Estimates, from a fitted model

Columns: ML-estimated room-temperature thermal conductivity [W m⁻¹ K⁻¹]; ML-estimated highest phonon frequency [cm^-1]; ML-estimated formation enthalpy [eV/at.]; ML-estimated melting point [kelvins]
Y5Al2Bi6: 1.72 260 -0.79 1600
Nd0.01Lu0.99VO4: 7.6 900 -3.15 2100
CaY2S4 (Pnma, No. 62): 2.35 340 -2.40 1900
As3Ni: 16.2 290 -0.19 1000
Sr5Si2C2O13: 1.39 1500 -3.00 1700
LaSb0.95P0.05Se2O: 1.35 470 -1.79 1300
P3Pd: 9.7 480 -0.33 1200
vanadium(V) chloride (VCl5): 1.28 520 -1.08 320